Task: estimate the ML-DFT-r2SCAN result for Hf₅BN₄ in Cmcm.
Answer: electrical resistivity at 300 K 28.9 micro-ohm cm

Q: What does ML-r²SCAN+rVV10 give for amorphous Ga61Al39 oxide (remark: a learned potential made the glass)?
A: The mass density (ρ) is 4.48 g/cm^3.

Task: estimate the ML-r²SCAN+rVV10 with HSE06 band edges result for CuGaSe₂ (110) (I4̄2d) covered by HfO₂ (100) (P4₂/nmc).
Answer: VBM of the film relative to the substrate -3.40 eV

Task: estimate the ML-r²SCAN+rVV10 with HSE06 band edges result for K₂HgO₂ (001) (I4/mmm) covered by Th₂N₂Te (102) (I4/mmm).
Answer: VBM of the film relative to the substrate 2.67 eV

Q: What does ML-DFT-r2SCAN give for the interface between crystalline TaCaN₂ and a-Al₂O₃, interfacial oxygen 4.5 nm⁻² (remark: a learned potential made the glass)?
A: The W_sep (unrelaxed) is 3.70 J/m^2.

Task: estimate the ML-DFT-r2SCAN result for Zr₂PtZn₁₆ in R3m.
Answer: electrical resistivity at 300 K 33.1 micro-ohm cm

Task: estimate the ML-r²SCAN+rVV10 result for FeC₆B₂H₆S₂Cl₂ in C2/c.
Answer: B_0 21.2 GPa

Task: estimate the ML-DFT-HSE06 result for the (0001) face of Zn₂In₂SbAsS₂ in R3̄ (from the bulk band edges).
Answer: IP 5.02 eV

Q: What does ML-RPBE give for the (14-50) surface of CoCrO3 in R-3?
A: The DFT-RPBE adsorption energy E_ads of H is -0.63 eV.

Q: What does ML-r²SCAN+rVV10 give for Mg₄(BN₂)(CN₂)₂Cl in P2₁/m?
A: The rigidity modulus is 20.6 GPa.

Task: estimate the ML-r²SCAN, quasi-harmonic to first order result for BaRa₂SrZr₄O₁₂ in Cmcm.
Answer: direction-averaged linear expansion coefficient α_L(300 K) computed with the r2SCAN functional 8.5 ppm/°C

Task: estimate the ML-DFT-HSE06 result for the Cl(S) defect in Rb₂AgNbS₄ in Fddd (remark: further charges may be stable).
Answer: ε(1+/0) − E_v 1.83 eV